Predictions of a model fitted to DFT for possibly hypothetical materials (not simulated directly):

Task: estimate the ML-r2SCAN+rVV10 result for UAs2S6 [P42/m].
Answer: hole effective mass m_h* in the (001) plane 4.1 m_0

Q: What does ML-r2SCAN meta-GGA give for YGe2NbO8 [No. 119]?
A: The hole effective mass m_h* in the (001) plane is 2.49 m_0.

Q: What does ML-r2SCAN meta-GGA give for Na3Li5Rh4O6F15 [No. 136]?
A: The hole effective mass m_h* in the (001) plane is 14.5 m_0.

Task: estimate the ML-r2SCAN+rVV10 result for thallium vanadium aluminum oxide (TlVAl2O8) [No. 148].
Answer: hole effective mass m_h* in the (001) plane 4.1 m_0

Task: estimate the ML-r2SCAN+rVV10 result for Cd3Fe3Sb2Se2S7 [R-3m].
Answer: hole effective mass m_h* in the (001) plane 3.13 m_0

Task: estimate the ML-r2SCAN+U result for Rb2CoCl5 [P4/mmm].
Answer: hole effective mass m_h* in the (001) plane 3.5 m_0

Q: What does ML-r2SCAN meta-GGA give for AgSSiN [No. 160]?
A: The hole effective mass m_h* in the (001) plane is 0.77 m_0.

Task: estimate the ML-r2SCAN+U result for HgMo(SO4)2 [R-3].
Answer: hole effective mass m_h* in the (001) plane 3.2 m_0